Estimates, from a fitted model

For each compound: ML-estimated band-gap energy [eV]; ML-estimated Debye temperature [K]
Li<sub>2</sub>Ba<sub>0.98</sub>Eu<sub>0.02</sub>SiSe<sub>4</sub>: 3.1, 230
Ba<sub>3</sub>S<sub>4</sub>: 2.6, 220
Rb<sub>2</sub>NaCrCl<sub>6</sub> [Fm-3m]: 2.8, 220
Sm3B(SeO)3: 2.0, 260
Tl<sub>0.6</sub>K<sub>0.4</sub>CuSe<sub>2</sub>: 1.1, 180
LiGa0.74In0.26Te2: 1.9, 190
Rb<sub>2</sub>CI<sub>6</sub>: 2.3, 95
Mg<sub>2</sub>Cr<sub>2</sub>O<sub>5</sub>: 2.9, 620
Ba<sub>5</sub>Ga<sub>2</sub>Te<sub>8</sub>: 1.5, 160
RbBaF3: 9.9, 240
Ba2LiAg3Se5: 1.0, 190
CaIr<sub>4</sub>Sn<sub>0.96</sub>As<sub>11</sub>Pb<sub>0.04</sub>: 0.40, 310
SnSe0.79S0.21: 0.9, 190
Rb<sub>2</sub>Cd<sub>0.1</sub>Hg<sub>5.9</sub>S<sub>7</sub>: 1.6, 150
Si<sub>8</sub>H<sub>8</sub>SeN<sub>2</sub>O: 2.2, 310
Li4.92In0.08TeO6: 4.4, 570
Na2Ga2Te6Ge: 1.3, 150
Ba<sub>3</sub>MnW<sub>2</sub>O<sub>9</sub>: 2.2, 360
SrSnS<sub>2</sub>: 2.0, 240
KBaLaSe<sub>3</sub>: 3.1, 190
Cs5Ag21S13: 1.4, 160
EuHgSn<sub>0.95</sub>Si<sub>0.05</sub>S<sub>4</sub>: 2.1, 200
SnSiSe<sub>3</sub>: 1.9, 180
AlLiSi14: 1.0, 560
K<sub>6</sub>Na<sub>9</sub>Al<sub>2</sub>Sb<sub>3</sub>P<sub>4</sub>: 1.3, 250
Rb2NaAlCl6: 7.0, 230
LaTe<sub>0.4</sub>Se<sub>0.6</sub>NiO [P4/nmm]: 0.9, 250
Zn<sub>2</sub>AsN<sub>3</sub>: 2.8, 550
BaMgCl0.36F3.64: 8.5, 360
CaY<sub>2</sub>Zr<sub>3</sub>O<sub>10</sub>: 5.2, 570
Ca<sub>2</sub>Ge<sub>4</sub>O<sub>9</sub>F<sub>2</sub>: 5.2, 490
K2SnHgTe4 [I-42m, #121]: 1.1, 130